LaFe2AsN in Cmcm, No. 63, neutral La vacancy (V_La), La-rich by ML-r2SCAN meta-GGA -> defect formation energy without geometry optimisation 4.47 eV
Pr2PdZn16 in R3m, No. 160 by ML-r2SCAN meta-GGA -> N(EF) 0.346 per eV per atom